Estimates from a network trained on simulations for possibly hypothetical materials (not simulated directly):

When monoclinic BiSn2Hf3Cs5O11 (space group P21) is calculated with ML-HSE, the electronic contribution to the dielectric constant is 3.60.